Lu2Mo4O15 (space group P-1), (201) surface / ML-r2SCAN / surface energy γ 0.49 J/m²
a-Ge0.9Hf0.1O1.22N0.52/GaN insulator-semiconductor interface / ML-r²SCAN with hybrid band edges (remark: a learned potential made the glass; this method failed a lab check) / conduction-band offset (insulator minus the semiconductor) 0.78 eV
Pt3Sn(111) coating on CaF2(111) (fluorite structure) / ML-r²SCAN+rVV10 with HSE06 band edges / Schottky barrier to the conduction band 4.41 eV
YTiZn (space group R-3m), (01-18) surface / ML-r2SCAN / surface energy γ 1.40 J/m²
Ti3Co2B3 (space group P-62m) / ML-r2SCAN / formation energy per atom -0.60 eV per atom
La2MoO6 (space group C2/c), single Mo ↔ La site swap, charge: 0 / ML-r2SCAN / close anti-site pair energy 3.55 eV
Ru3Pt2 (space group P4/nmm) / ML-r2SCAN (remark: without LO-TO splitting) / highest optical phonon frequency at Γ 250 cm⁻¹
Pd3Cu2B (space group Immm) / ML-r2SCAN / plasma frequency ωp 5.04 eV